Estimates only: a machine-learned model predicted what each named method would give, and no value below is a calculation or measurement. Some random noise has been added.

Property: binding energy Eb for neutral defects (positive = bound); system: a carbon–chromium defect pair (C(O)–Cr(i)) in rutile germanium dioxide; ML-HSE06 hybrid DFT value: 4.9 eV.
ML-HSE06 hybrid DFT puts the complex binding energy (energy cost of separating the pair) for neutral defects for the H-H pair (H(As)–H(As)) in AlAs at 1.10 eV.
According to ML-HSE06 hybrid DFT, the binding energy of the complex (neutral defects, positive if bound) for a complex of Cr at an interstitial site and substitutional Y on the Ti site (Cr$_{i}$–Y$_{Ti}$) in rutile titanium dioxide equals 3.6 eV.
The ML-r2SCAN meta-GGA number for the segregation energy per dopant atom of substitutional boron on the Si site located at the Si (110)/MoN boundary (remark: an idealized interface) is -1.0 eV.
With exchange and correlation described by ML-HSE06 hybrid DFT, the complex binding energy for neutral defects (positive if bound) for a Bi atom occupying a C lattice site paired with an As atom occupying a C lattice site (Bi<sub>C</sub>–As<sub>C</sub>) in 4H-SiC is 0.2 eV.
The ML-r2SCAN meta-GGA functional places the dopant segregation energy (positive if the dopant prefers the semiconductor interior to every interface site) for the Nb_i defect where PtIn<sub>2</sub> (relaxed from COD 9009697) meets Si (001) (remark: an idealized interface) at -2.0 eV.
For the interface between Cu (111) and corundum-structured In<sub>2</sub>O<sub>3</sub> (01-12) containing an amount of oxygen equivalent to 0.33 ML (remark: not checked against measurements), the work of adhesion (energy per area to part the interface into relaxed surfaces, leaving the impurity where the energy is lower) expected from ML-r2SCAN meta-GGA is 1.12 J/m².
Property: interface segregation energy; system: HfC on SiGe (001) with indium occupying one Si site at the interface (remark: an idealized interface); ML-r2SCAN meta-GGA value: about -1.0 eV.
For the Na (110)/rock salt-structured TaN (001) stack with 4.3e14 magnesium atoms per square centimetre between the layers (remark: this method has passed no lab check, and failed one on pairs that react), ML-r2SCAN+rVV10 gives the separation energy per unit area (after relaxation, impurity kept on the side that minimizes the energy) as about 1.28 J/m².
Property: interfacial dopant segregation energy; system: one phosphorus atom in place of a host Si atom at the interface between a-Ba<sub>0.8</sub>La<sub>0.2</sub>O<sub>1.1</sub> and Si (001) (remark: an idealized interface; a learned potential made the glass); ML-r2SCAN meta-GGA value: -0.79 eV.
Estimated binding energy (positive if they attract) (between neutral defects) for Ge on Sr's site next to interstitial Hf in tetragonal SrTiO3 (I4/mcm) (ML-HSE06 hybrid DFT): 3.3 eV.
